crystal & space group & case & theory & remark & transition level above valence band (0/-1) [eV] \\
\hline
Ba2SnB2S6 & P21/c & interstitial B & ML-DD-RSH-CAM & further charges may be stable & 2.33 \\
Sr2SnO4 & I4/mmm & Ca on Sr's site & ML-DD-RSH-CAM & further charges may be stable & 5.84 \\
FeSi$_4$As$_4$ & #1 & Ge substitutional on As (GeAs) & ML-r2SCAN with HSE06 band edges & further charges may be stable & 0.79 \\
RbTmS$_2$ & #166 & Rb vacancy (VRb) & ML-r2SCAN+rVV10 with HSE06 band edges & further charges may be stable; 4f levels left out & 0.34 \\
Mg4ZrN4 & P-1 & Co on Mg's site & ML-HSE & further charges may be stable & 2.35 \\
KBeAs & P-6m2 & interstitial As & ML-r2SCAN+rVV10 with HSE06 band edges & further charges may be stable & 0.74 \\
YSc3Se6 & P21/m & Zr on Sc's site & ML-r2SCAN with HSE06 band edges & further charges may be stable & 1.38 \\
Ag$_2$AlGaTe$_4$ & #82 & Al vacancy (VAl) & ML-r2SCAN+rVV10 with HSE06 band edges & further charges may be stable & 0.29 \\
ZnTaO$_3$F & #2 & W substitutional on Ta (WTa) & ML-HSE & further charges may be stable & 4.93 \\
Ba$_4$Ti$_3$O$_{10}$ & #42 & N substitutional on O (NO) & ML-r2SCAN with HSE06 band edges & further charges may be stable & 1.75 \\
Bi$_2$Te$_2$Se & #166 & Sb substitutional on Se (SbSe) & ML-HSE & further charges may be stable & 0.09 \\
Sr$_2$VN$_3$ & #15 & Ge substitutional on vanadium ($\mathrm{Ge_{V}}$) & ML-r2SCAN with HSE06 band edges & further charges may be stable & 0.66 \\
BeB$_2$O$_4$ & #33 & B interstitial ($\mathrm{B_{i}}$) & ML-DD-RSH-CAM & further charges may be stable & 7.39 \\
MgTi$_2$O$_5$ & #12 & Sb substitutional on Mg (SbMg) & ML-r2SCAN with HSE06 band edges & further charges may be stable & 3.89 \\
Na2Ga2Te3Se & C2 & Te vacancy & ML-DD-RSH-CAM & further charges may be stable & 2.14 \\
GaAs & F-43m & interstitial H & ML-HSE & further charges may be stable & 1.03 \\
BaTe & #225 & Sb substitutional on Te (SbTe) & ML-HSE & further charges may be stable & 1.01 \\
AlS & P63/mmc & S vacancy & ML-DD-RSH-CAM & further charges may be stable & 2.33 \\
BaGe2Te5 & Fd-3m & Ba vacancy & ML-HSE & further charges may be stable & 0.12 \\
CdZnSi$_2$P$_4$ & #82 & Li substitutional on Cd (LiCd) & ML-HSE & further charges may be stable & 0.05 \\
Rb$_2$K$_{14}$Pb$_3$O$_{14}$ & #71 & Rb vacancy (VRb) & ML-DD-RSH-CAM & further charges may be stable & 2.33 \\
Ca2TaN3 & C2/c & interstitial N & ML-r2SCAN with HSE06 band edges & further charges may be stable & 1.76 \\
HoTaO$_4$ & #88 & Cr substitutional on Ta (CrTa) & ML-HSE & further charges may be stable; 4f levels left out & 2.14 \\
Fr$_2$Sr$_3$HgPbO$_6$ & #194 & Sr on the Pb site (SrPb) & ML-DD-RSH-CAM & further charges may be stable & 3.68 \\
Ag$_2$SnGeS$_4$ & #31 & Mn substitutional on Sn (MnSn) & ML-r2SCAN with HSE06 band edges & further charges may be stable & 1.66 \\
LaGeGdO5 & P31 & La vacancy & ML-DD-RSH-CAM & further charges may be stable & 2.57 \\
ZrO2 & Pca21 & Ta on Zr's site & ML-r2SCAN with HSE06 band edges & further charges may be stable & 4.94 \\
AlSbTeS$_2$ & #36 & Be substitutional on Al (BeAl) & ML-r2SCAN+rVV10 with HSE06 band edges & further charges may be stable & 0.14 \\
Zn4Se3O & Pmn21 & Se vacancy & ML-DD-RSH-CAM & further charges may be stable & 2.67 \\
YAl$_3$N$_4$ & #8 & Y vacancy (VY) & ML-r2SCAN with HSE06 band edges & further charges may be stable & 2.15 \\
Cu2GeS3 & Cc & Co on Ge's site & ML-HSE & further charges may be stable & 0.06 \\
BaAl4O7 & Pmn21 & Fe on Ba's site & ML-r2SCAN with HSE06 band edges & further charges may be stable & 4.61 \\